Crystal; Method; Remark; Vt shift [V]
a-SiO2/a-HfO2 (oxide layer: 50% B + 50% La); ML-r2SCAN meta-GGA; "a learned potential made the glass; this method failed a lab check; the HfO2 is largely crystalline"; -0.466
a-SiO2/a-HfO2 (oxide layer: 75% Lu + 25% In); ML-r2SCAN meta-GGA; "a learned potential made the glass; this method failed a lab check; the HfO2 is largely crystalline"; -0.193
a-SiO2/a-HfO2 (oxide layer: 50% Ga + 50% In, 10.9×10¹⁴ cations/cm²); ML-r2SCAN meta-GGA; "a learned potential made the glass; this method failed a lab check; the HfO2 is largely crystalline"; -0.037
SiO2/HfO2 (amorphous, dipole layer: Pm oxide); ML-r2SCAN meta-GGA; "a learned potential made the glass; this method failed a lab check; the HfO2 is largely crystalline"; -0.546
SiO2/HfO2 (amorphous, dipole layer: Gd oxide); ML-r2SCAN meta-GGA; "a learned potential made the glass; this method failed a lab check; the HfO2 is largely crystalline"; -0.446
a-SiO2/a-HfO2 (oxide layer: 50% Gd + 50% Zr); ML-r2SCAN meta-GGA; "a learned potential made the glass; this method failed a lab check; the HfO2 is largely crystalline"; -0.257
amorphous SiO2/HfO2 with an oxide layer of 75% Pr and 25% Sc; ML-r2SCAN meta-GGA; "a learned potential made the glass; this method failed a lab check; the HfO2 is largely crystalline"; -0.518
a-SiO2/a-HfO2 (oxide layer: 50% Sn + 50% Te); ML-r2SCAN meta-GGA; "a learned potential made the glass; this method failed a lab check; the HfO2 is largely crystalline"; -0.415